Properties predicted by machine learning for real and hypothetical materials.

crystal	symmetry	case	method	remark	result
Bi₄V₂O₁₁	I-42m	-	ML-DFT (r2SCAN)	-	ε(0) 47.6
Ni2Sc2O7	Fd-3m	Mg on Sc's site	ML-r²SCAN with HSE06 band edges	further charges may be stable	(−/0) acceptor level above the valence band 0.50 eV
Cu with Tc in solid solution (650 K)	-	-	ML-DFT (r2SCAN)	-	free energy change per solute atom on segregation from the bulk to grain boundaries -0.30 eV
Na6Sr2Hf2WN8	Fmm2	-	ML-DFT (r2SCAN)	-	mean linear CTE at room temperature 13.3 ppm/K
P-3m1 Ti₂O(01-11)/F-43m ZnTe(110) stack	-	-	ML-r²SCAN+rVV10 with HSE06 band edges	this method failed a lab check	electron Schottky barrier 0.84 eV
PbSn2GeTe4	Pm	Ge vacancy, in the growth that favours it most	ML-r²SCAN+rVV10 with HSE06 band edges	further charges may be stable	defect formation energy at mid-gap -0.27 eV
BaGe₂NbN₅	I-42m	-	ML-r²SCAN+rVV10	-	conduction-band effective mass 0.80 m0
La3Ag2Al7	Cmmm	-	ML-DFT (r2SCAN)	-	plasma frequency ω_p 3.40 eV
amorphous AlSiSrTiOx (Al:Si:Sr:Ti = 45:27:20:8)	-	-	ML-hybrid DFT (HSE06)	a learned potential made the glass	estimated energy gap including band tails 4.88 eV
a-SiO₂/(B,Lu)O_x/a-HfO₂ (interlayer with B:Lu = 50:50 and 3.6×10¹⁴ cations cm⁻²)	-	-	ML-DFT (r2SCAN)	a learned potential made the glass; this method failed a lab check; the HfO2 is largely crystalline	gate threshold voltage shift -0.186 V
LaSc₁₂Al₄Ga₆Au₃	Cmcm	-	ML-DFT (r2SCAN)	-	rigidity modulus 48.9 GPa
K₂Co₃Se₄	Fmmm	-	ML-DFT (r2SCAN)	-	conduction-band effective mass 1.56 m0
amorphous Se9Sb9Te82	-	-	ML-r²SCAN+D3	a learned potential made the glass	energy of formation 0.08 eV/atom
tribarium tungstate	R-3	-	ML-hybrid DFT (HSE06)	without LO-TO splitting	top zone-centre optical mode 782 cm-1
amorphous Pb–Si–Te–S (28 at.% Pb, 9 at.% Si, 24 at.% Te and 39 at.% S)	-	-	ML-r²SCAN+rVV10	a learned potential made the glass	density 5.28 g/cm³
P-6m2 WC(10-10)/P3₁21 Te(10-10) stack	-	-	ML-r²SCAN+rVV10 with HSE06 band edges	this method failed a lab check	electron Schottky barrier 0.40 eV
Os(0001) coating on rhombohedral perovskite-type LaAlO₃(10−10)	-	-	ML-r²SCAN+rVV10	this method failed a lab check	reversible work per unit area to separate the interface into two free surfaces 1.12 J/m²
Re(0001) coating on ZrO2-terminated cubic perovskite-type BaZrO₃(001)	-	-	ML-r²SCAN+rVV10 with HSE06 band edges	-	electron Schottky barrier 1.56 eV
amorphous Si56Ti44 oxide	-	-	an ML model of a learned potential	-	density 2.82 g/cm³
TiCu/Ge(111) Schottky contact	-	-	ML-DFT (r2SCAN)	-	specific interfacial energy -0.36 J/m²
Cs₂H₄PdC₇	P-3m1	-	ML-r²SCAN+rVV10	-	conduction-band effective mass 0.66 m0
cuprous selenocyanate	P6₃mc	(11-20) facet, from the bulk band edges	ML-DFT (r2SCAN)	-	ionization energy 4.77 eV
In0.25Ga0.75As0.0625Sb0.9375/In0.0625Al0.9375As0.5Sb0.5 on InAs(001)	-	-	ML-HSE06+SOC	this method failed a lab check	conduction-band offset (In₀.₀₆₂₅Al₀.₉₃₇₅As₀.₅Sb₀.₅ minus In₀.₂₅Ga₀.₇₅As₀.₀₆₂₅Sb₀.₉₃₇₅) 0.33 eV
As2CoO4	C2221	As migration by the vacancy mechanism, charge: 2, path: the easiest	ML-HSE06 on a learned potential's paths	-	diffusion barrier 0.94 eV
amorphous Ge19Sb17Te58Se6	-	-	ML-r²SCAN with HSE06's shift	a learned potential made the glass; this method failed a lab check	estimated optical gap E_opt from Tauc extrapolation 0.62 eV
zirconium orthogermanate	R3m	native zirconium interstitial	ML-r²SCAN with HSE06 band edges	further charges may be stable	(0/+) donor level above the valence band 4.32 eV
Ga₀.₁₂₅In₀.₈₇₅As/Al₀.₆₈₇₅In₀.₃₁₂₅As heterojunction on a (001) InP substrate	-	-	ML-HSE06+SOC	this method failed a lab check	valence-band offset (In₀.₈₇₅Ga₀.₁₂₅As minus In₀.₃₁₂₅Al₀.₆₈₇₅As) 0.39 eV
Er₈W₅Cu₃	P4/mmm	neutral vacancy on the tungsten sublattice, μ_W at the W-rich limit	ML-DFT (r2SCAN)	-	formation enthalpy 1.55 eV
Cs₂CeCu₂Se₄	C2/m	-	ML-r²SCAN+rVV10	without LO-TO splitting	top zone-centre optical mode 223 cm-1
Co₂VO₆	P-31m	(21-30) facet	ML-DFT (r2SCAN)	-	WF 6.61 eV
RbAlBr₄	Pnma	(001) facet, from the bulk band edges	ML-hybrid DFT (HSE06)	-	ionization energy 7.90 eV
amorphous SiO₂/Y₃Mg interface	-	-	ML-DFT (r2SCAN)	a learned potential made the glass	work of adhesion W_ad for rigid separation 3.14 J/m²